Estimates from a network trained on simulations for known or invented materials:

[ML-HSE06 hybrid DFT] trigonal zinc sulfide (P3m1, no. 156), N_S (remark: further charges may be stable): donor level (+/0) above Ev = 0.21 eV
[ML-r2SCAN meta-GGA] a-Sr–Te–S (27 at.% Sr, 22 at.% Te and 51 at.% S) (remark: a learned potential made the glass): zero-frequency dielectric constant = 17.2
[ML-r2SCAN with HSE06 band edges] BaAl(BO3)F2 (P-62c), F vacancy (remark: further charges may be stable): acceptor level (0/-) above Ev = 6.58 eV
[ML-r2SCAN meta-GGA] monoclinic ZrTi2B (C2/m, no. 12): enthalpy of formation = -0.35 eV per atom
[ML-r2SCAN+rVV10] film of orthorhombic Y3Ge5(001) on orthorhombic PdSe2(001) (remark: this method failed a lab check): W_sep = 1.04 J m-2
[ML-r2SCAN with HSE06 band edges] monoclinic Ag2Ga2Se3S (C2, no. 5), V_S, in the growth that favours it most (remark: further charges may be stable): defect formation energy at mid-gap = 1.48 eV
[ML-r2SCAN meta-GGA] (111)-oriented triclinic Hf6Zr6Al3Si11Se8 surface (P1, no. 1): E_surf = 1.01 J m-2
[ML-r2SCAN meta-GGA] tetragonal CuAlSi2As4 (I-4, no. 82): r2SCAN-calculated ε_inf = 11.8
[ML-r2SCAN+rVV10 with HSE06 band edges] Fm-3m Pt(110) on P21/m HfS3(001) (remark: this method failed a lab check): Schottky barrier Φn = 0.30 eV
[ML-r2SCAN meta-GGA] tetragonal TaV5Sn2 (P-4m2, no. 115): rigidity modulus = 59 GPa
[ML-r2SCAN meta-GGA] cubic LiCa2Zn (Fm-3m, no. 225): Drude plasma frequency calculated with r2SCAN = 5.13 eV
[ML-r2SCAN+rVV10] film of tetragonal NbPd3(101) on cubic TiPtGe(100) (remark: this method failed a lab check): W_sep = 3.86 J m-2
[ML-r2SCAN with HSE06 band edges] Si(110)–RuB2 interface, with H segregation (remark: this method failed a lab check): Schottky barrier Φn = 0.56 eV
[ML-r2SCAN meta-GGA] orthorhombic SrZnAl2S5 (Pna2_1, no. 33), V_Sr⁰, Sr-rich: E_f = 7.51 eV
[ML-r2SCAN+rVV10 with HSE06 band edges] Os(0001) on MgAl2O4(001) (spinel type): Schottky barrier Φn = 3.67 eV
[ML-r2SCAN+rVV10] BeSnSbP (Ibam) (remark: without LO-TO splitting): highest Γ-point phonon frequency = 557 cm⁻¹
[ML-HSE06 hybrid DFT] SrTh2O2(P2O7)2 (P21/c): estimated band gap Eg = 6.67 eV
[ML-r2SCAN with HSE06's shift] amorphous S49Ti27Zr14Ta10 oxide (remark: a learned potential made the glass; this method failed a lab check): estimated optical band gap (Tauc) = 4.16 eV
[ML-DFT (PBEsol)] cubic Nb3Al2P (P4_132, no. 213): bulk elastic modulus = 183 GPa
[ML-HSE06 hybrid DFT] (110)-oriented tetragonal molybdenum trioxide surface (P4/nmm, no. 129), from the bulk band edges: ionization energy = 8.61 eV
[ML-HSE06 + SOC] Hg0.625Cd0.375Se0.3125Te0.6875/CdTe on CdTe(001) (remark: this method failed a lab check): conduction band step from the first layer to the second layer = 0.97 eV
[ML-r2SCAN+rVV10] amorphous Hf76Ca24 oxide (remark: a learned potential made the glass): formation energy relative to the pure elements = -3.67 eV per atom
[ML-r2SCAN meta-GGA] monoclinic Mg3MoN4 (C2/c, no. 15): electronic contribution to the dielectric constant = 6.08
[ML-TASK] triclinic AlGaSiO5 (P-1, no. 2): estimated band gap Eg = 6.44 eV